Machine-learning estimates.

orthorhombic Ni2TiY2 (No. 71) / ML-r2SCAN / reflectance (650 nm) 58.2 %
monoclinic Sn5Nb2Ca4 (No. 10) / ML-r2SCAN / reflectance (650 nm) 54.7 %
hexagonal InAgEu (No. 194) / ML-r2SCAN+rVV10 / reflectance (650 nm) 63.3 %
Rh6AgGa5 (I41/acd) / ML-r2SCAN / reflectance (650 nm) 52.2 %
orthorhombic CoZr3C4 (No. 71) / ML-r2SCAN / reflectance (650 nm) 48.4 %
trigonal Ga3Ni5Sb2Rh15 (No. 157) / ML-r2SCAN / reflectance (650 nm) 67.0 %
monoclinic AlSn2Sr2 (No. 12) / ML-r2SCAN / reflectance (650 nm) 46.2 %
trigonal Cr6PaTh7P2N14 (No. 156) / ML-r2SCAN / reflectance (650 nm) 36.6 %
Ca2Pd8As (Amm2) / ML-r2SCAN / reflectance (650 nm) 61.1 %
Sr2NiSc8 (P4/mmm) / ML-r2SCAN / reflectance (650 nm) 54.3 %
rhombohedral GaZnAu4Mn2 (No. 166) / ML-r2SCAN / reflectance (650 nm) 65.0 %
tetragonal ZnCuCoTi (No. 107) / ML-r2SCAN / reflectance (650 nm) 51.2 %
tetragonal ZrSc4N5 (No. 87) / ML-r2SCAN / reflectance (650 nm) 7.5 %
tetragonal AlZn4Au3Y2 (No. 115) / ML-r2SCAN / reflectance (650 nm) 70.8 %
hexagonal ZnSnCu6 (No. 187) / ML-r2SCAN / reflectance (650 nm) 79.3 %
orthorhombic Ga3Pr2Ge4 (No. 64) / ML-r2SCAN / reflectance (650 nm) 64.6 %